Estimates, from a fitted model

# ML-estimated band gap energy [eV]; ML-estimated formation enthalpy [eV/at.]; ML-estimated total thermal conductivity [W/(m K)]; ML-estimated Debye temperature Θ_D [K]
O1 S3 Ti2 0.80, -1.83, 3.24, 360
As3 H5 Nd2 O10 4.65, -1.89, 1.33, 320
TiIr0.98Rh0.02Sb 1.89, -0.85, 10.2, 300
Bi1.12Sb0.88Te1.34Se1.66 0.22, -0.21, 0.77, 180
Cu3 Na1 S4 Ti1 2.13, -0.90, 1.76, 280
As1.2P2.8O7 4.80, -2.04, 3.21, 300
Ca1 Li2 O12 P4 8.23, -2.70, 1.89, 510
Sr3Sc2Co0.01Cu1.99S2O5 3.07, -2.73, 2.40, 370